Compound; Space group; System; Functional; Remark; Transition level above valence band (0/-1) [eV]
titanium(IV) oxide (TiO2); P42/mnm; titanium-site platinum; ML-r2SCAN with HSE06 band edges; further charges may be stable; 2.8
BaZnF4; Cmc21; O on F's site; ML-r2SCAN with HSE06 band edges; further charges may be stable; 2.9
CuPo2SbS3; Pca21; Po on Sb's site; ML-HSE06; further charges may be stable; 0.6
CsLiZrS3; Cmcm; sulfur-site nitrogen; ML-DD-RSH-CAM; further charges may be stable; 0.9
Ga2AsP; P-4m2; Se on P's site; ML-HSE06; further charges may be stable; 1.9
B-type thulium sesquioxide; -; oxygen-site tellurium; ML-HSE06; "further charges may be stable; 4f levels left out"; 5.0
BiInSe3; Pnma; bismuth-site lead; ML-HSE06; further charges may be stable; 0.2
KMgF3; Pm-3m; Li on Mg's site; ML-r2SCAN with HSE06 band edges; further charges may be stable; 2.5
Ag2Al2Te3S; C2; tellurium-site nitrogen; ML-HSE06; further charges may be stable; 0.1
lutetium orthotantalate (LuTaO4); C2/c; oxygen-site iodine; ML-r2SCAN with HSE06 band edges; further charges may be stable; 4.7
Mg2ZnS3; Cc; sulfur-site fluorine; ML-r2SCAN with HSE06 band edges; further charges may be stable; 3.3
BeSiP2; I-42d; P vacancy; ML-DD-RSH-CAM; further charges may be stable; 1.7